Neural-network predictions for materials that may not exist (not simulated directly)

Task: estimate the ML-HSE06 result for O on P's site in CdSnAsP (I212121) (remark: further charges may be stable).
Answer: transition level above valence band (+1/0) 0.66 eV

Q: What does ML-HSE06 give for a vanadium-on-calcium substitution in orthorhombic CaCuSe₂TeY (Cmcm, orthorhombic) (remark: further charges may be stable)?
A: The transition level above valence band (+1/0) is 0.01 eV.